Predictions of a model fitted to DFT for known or invented materials (not first-principles results)

Cd(0001) on Mo2C(110) (ζ-Fe2N structure) by ML-r2SCAN+rVV10 (remark: this method failed a lab check) => work of separation (WoS) 2.43 J m⁻²
Be$_{4}$Al (I4/m), (310)-oriented surface by ML-DFT-r2SCAN => ΔE_H* (r2SCAN) -0.52 eV
crystalline TiV/amorphous hafnium silicate stack, with 7 interfacial O atoms per nm² by ML-DFT-r2SCAN (remark: a learned potential made the glass; this method failed a lab check) => effective work function of the metal on the dielectric 4.07 eV
LiGaGeS$_{4}$ (I$\bar{4}$) by ML-DFT-r2SCAN => effective mass (holes) 1.49 m_0